Properties predicted by machine learning for known or invented materials (not calculations)

We ran ML-r2SCAN+rVV10 on 2L-ScSbS₄ (remark: this method failed a lab check) and found that its work of adhesion (Wad) is 0.259 J m-2.
We ran ML-r2SCAN+D4 on Dy₅Sc₅Si₂S₁₀ (No. 70) and found that its bulk modulus B is 87 GPa.
We ran ML-DFT (r2SCAN) on Sr₂W₂N₅ (No. 46) and found that its formation energy is -0.92 eV atom⁻¹.
When OsSi₂P₄ (No. 9) is calculated with ML-r2SCAN, quasi-harmonic to first order, the αV/3 at 300 K (r2SCAN) is 4.6 ×10⁻⁶ K⁻¹.
When amorphous SiO2/HfO2 with an oxide layer of 50% Gd and 50% Rb is calculated with ML-DFT (r2SCAN) (remark: a learned potential made the glass; this method failed a lab check; the HfO2 is largely crystalline), the Vth shift is -1.228 V.
When migration of the nickel vacancy in ZnNi₃ (No. 221) (path: the easiest) is calculated with ML-r2SCAN on a learned potential's paths, the migration energy barrier is 1.16 eV.
We ran ML-HSE06+SOC on the junction between SiGe (Ge fraction 0.84375) and InAlAs (In fraction 0.0625), strained to Si₀.₅Ge₀.₅ (001) (remark: this method failed a lab check) and found that its hole barrier from Si₀.₁₅₆₂₅Ge₀.₈₄₃₇₅ into In₀.₀₆₂₅Al₀.₉₃₇₅As is 0.97 eV.
We ran ML-DFT (r2SCAN) on amorphous S91Sr9 oxide (remark: a learned potential made the glass) and found that its formation energy is -2.07 eV atom⁻¹.